Estimates for ideal, clean interfaces

Crystal; Theory; Work of separation [J/m²]
Fm-3m PtIn2(110) on C2/m NbTe2(20-1); surrogate r2SCAN+rVV10; 0.83
Ta3S2(010) (Aem2)/Ni(111) (Fm-3m) interface; surrogate r2SCAN+rVV10; 1.55